Approximate values: calculated results with some random noise added.

Method: approximate r2SCAN+rVV10 with HSE06 band edges; property: valence-band edge of SrCaSn above that of MgF$_2$; structure: Pnma SrCaSn(100) on P42/mnm MgF2(101); value: about 7.8 eV.
If approximate r2SCAN+rVV10 with HSE06 band edges is used for Fd-3m Ca2Ta2O7(100) on P2/c GdTaO4(001) (remark: 4f levels left out), the resulting conduction-band edge of Ca$_2$Ta$_2$O$_7$ above that of GdTaO$_4$ is about -1.19 eV.
Note on the F–S complex (F$_{\mathrm{O}}$–S$_{\mathrm{O}}$) in monoclinic hafnia (remark: F_O–S_O(+7) is lower with its parts further apart; F_O–S_O(+7) may not be converged; a level of F_O–S_O may be missing): metastable trap level E$_t$ − E$_v$ (7+/6+) with approximate HSE06 is 1.2 eV.
For the Si–H complex (Si$_{\mathrm{Ga}}$–H$_{\mathrm{i}}$) in zinc blende gallium phosphide, the trap level E$_t$ − E$_v$ (2+/0) at the approximate r2SCAN level of theory is -0.04 eV.
The value we adopt for the approximate HSE06 segregation energy E$_{seg}$ from the Si$_{0.75}$Ge$_{0.25}$ interior of Be_Ge or Be_Si at the Si$_{0.75}$Ge$_{0.25}$/Si(001) interface (sheet concentration of 1.69×10¹⁴ atoms/cm²) (remark: the alloy is an ordered stand-in) is 0.05 eV.
For a system consisting of interstitial hydrogen at the interface of Si$_{0.75}$Ge$_{0.25}$ grown on (110)-oriented silicon (sheet concentration of 1.19×10¹⁴ atoms/cm²) (remark: the alloy is an ordered stand-in), the approximate r2SCAN E(impurity at interface) − E(impurity in bulk Si) is 0.04 eV.
With exchange and correlation described by approximate r2SCAN, the migration barrier in the (1 1 $\bar{1}$) plane for Au$_{\mathrm{i}}$ diffusion in zinc blende boron arsenide (1- charge state) is about 2.0 eV.
The approximate r2SCAN+rVV10 with HSE06 band edges data give the Φ$_{Bn}$ for cubic Fe$_3$Si (111)/rhombohedral InSe (0001) (remark: this method failed a lab check: a barrier's change between two metals on one substrate) as 0.60 eV.
For reference, the approximate LDA (VASP, on a learned potential's structure) average segregation energy per defect for Mo Σ3(112) GB + N (interstitial, site 1) is -1.73 eV.
Modelling the V (110)/single-layer α-In$_2$Se$_3$ (octahedral In down) contact (remark: the sheet didn't stay whole) with approximate r2SCAN+rVV10, one finds that the unrelaxed work of separation W$_{sep}$ is 5.73 J m-2.
For the Sn (100)/single-layer PtTe$_2$ contact, approximate r2SCAN+rVV10 gives the unrelaxed work of separation W$_{sep}$ as about 0.99 J m-2.
The approximate HSE06 value of the binding energy (positive if bound) for F$_{\mathrm{i}}^{1+}$ + F$_{\mathrm{i}}^{1+}$ → (F$_{\mathrm{i}}$–F$_{\mathrm{i}}$)$^{2+}$ for the F–F complex (F$_{\mathrm{i}}$–F$_{\mathrm{i}}$) in 4H-silicon carbide (remark: the host may rearrange around F_i–F_i(+2)) is about 0.86 eV.
Note that the approximate r2SCAN+rVV10 with HSE06 band edges valence-band edge of MgMoN$_2$ above that of PbZrO$_3$ for hexagonal MgMoN$_2$ (10$\bar{1}$2) on orthorhombic PbZrO$_3$ (001) is 2.13 eV.
